Estimated by a model fitted to DFT

When AlB2-type YbSi<sub>2</sub>(11-20) grown on rhombohedral RbSmO<sub>2</sub>(0001) is calculated with ML-estimated r²SCAN+rVV10 (remark: this method failed a lab check: work of separation), the interface separation energy is 0.33 J/m^2.
When P-31c Ti3O(0001) on P63/mmc ZrNi3(10-10) is calculated with ML-estimated r²SCAN+rVV10, the interface separation energy is 5.23 J/m^2.
We ran ML-estimated r²SCAN+rVV10 on Pmmn RuB2(100) on I4/mcm Mo5Si3(101) and found that its interface separation energy is 4.34 J/m^2.
When tetragonal CuAl<sub>2</sub>(101) grown on orthorhombic LaRh(010) is calculated with ML-estimated r²SCAN+rVV10, the interface separation energy is 2.27 J/m^2.